| compound | symmetry | system | method | remark | result |
|---|---|---|---|---|---|
| Cs2HfVS4 | Fddd | Vac(Cs) migration, ion charge: 1, path: the easiest | ML-HSE06 on a learned potential's paths | - | migration barrier 0.51 eV |
| Cs2TbNdAl2SnTe5 | P-1 | at 300 K | ML-r²SCAN | - | isotopically pure lattice thermal conductivity 0.58 W/(m K) |
| Pm-3m TbHg(100) on Fd-3m Ge(100), fit 3 | - | - | ML-r2SCAN+rVV10 with HSE06 band edges | this method failed a lab check; 4f levels left out | electron barrier 0.52 eV |
| SrHf0.5Ti0.5O3/SrHfO3 on Sr0.5Pb0.5SnO3(001) | - | - | an ML model of a dielectric-dependent hybrid + spin-orbit coupling | this method failed a lab check | hole barrier from the first layer into the second 0.37 eV |
| Ga4Sb3P | I-42m | - | ML-r2SCAN and r2SCAN+rVV10 | - | static dielectric constant 15.3 |
| Hf2ZnP | P2_1/m | (101) surface | ML-r²SCAN | - | surface energy 1.79 J/m² |
| Ir4InSn6 | I-42m | (110) surface | ML-r²SCAN | - | surface energy 1.04 J/m² |
| BiOCl(001) (P4/nmm)/BaAgP(0001) (P6_3/mmc) | - | - | ML-r2SCAN+rVV10 | this method failed a lab check | work of separation 0.55 J/m² |
| Si3N4(10-10) (P6_3/m)/SiO2(10-10) (P3_221) | - | - | ML-r2SCAN+rVV10 | this method failed a lab check | work of separation 3.73 J/m² |
| ScCd6Ni2Se2O7 | Immm | - | ML-r²SCAN | without LO-TO splitting | highest zone-center phonon frequency 576 cm⁻¹ |
| Zr5Sc3Al3NiB2 | P-62m | - | ML-r²SCAN | - | estimated band gap 0.00 eV |
| Hf2WO4(PO4)2 | Pbcn | - | ML-r²SCAN | - | bulk modulus 67 GPa |
| W5Te4 | P6/mmm | (11-20) surface | ML-r2SCAN+rVV10 | - | surface energy 0.29 J/m² |
| I4/mcm Hf2Si(101) on R-3c GaBO3(10-11) | - | - | ML-r2SCAN+rVV10 with HSE06 band edges | this method failed a lab check | electron barrier 1.52 eV |
| Pd3Cr on amorphous ZrO2 | - | - | ML-r²SCAN | a learned potential made the glass; this method failed a lab check | effective work function 4.58 eV |
| Ba5U2Sb3N5 | R-3m | - | ML-r²SCAN | - | estimated band gap 0.00 eV |